Rough figures, taken from calculations and perturbed at random.

The change in the band offsets of AlN relative to GaN for Fe_Al or Fe_Ga at the AlN/GaN(0001) interface (2.85×10¹⁴ cm⁻²), according to approximate hybrid DFT (HSE06), is about -0.07 eV.
The relative solute energy in bulk Si0.5Ge0.5 (solute in bulk Si taken as zero) that approximate hybrid DFT (HSE06) assigns to the Si0.5Ge0.5/Si(110) heterostructure with an interfacial Ge or Si atom replaced by Se (1.19×10¹⁴ cm⁻²) (remark: the alloy is an ordered stand-in) is 0.0 eV.
For the complex binding energy (energy cost of separating the pair) for E_F = E_v + E_g/2 for La on Zr's site next to interstitial H in ZrSiO4 (I41/amd), the approximate hybrid DFT (HSE06) value is 1.1 eV.
As for Bi_As or Bi_P at the In0.5Ga0.5As/InP(001) interface (1.43×10¹⁴ cm⁻²), the change in the band offsets of In0.5Ga0.5As relative to InP with approximate DFT (r2SCAN) comes out at about 0.01 eV.
If approximate hybrid DFT (HSE06) is used for the Ge–vacancy pair moving on the Ga sublattice in zinc-blende GaAs (q = -2), the resulting E_mig for 3D diffusion is about 2.30 eV.
The approximate hybrid DFT (HSE06) functional places the complex binding energy (energy cost of separating the pair) for neutral defects for Ca on Ga's site next to Sn on Ga's site in β-Ga2O3 (C2/m) at about 3.76 eV.
In the approximate DFT (r2SCAN) description of Al_Ga or Al_In at the In0.5Ga0.5P/GaAs(001) interface (0.78×10¹⁴ cm⁻²), the segregation energy from bulk GaAs is -0.1 eV.
At the approximate hybrid DFT (HSE06) level, the complex binding energy (energy cost of separating the pair) for neutral defects for a B substitutional next to F in an interstitial position (B_Si–F_i) in c-Si is 1.05 eV.
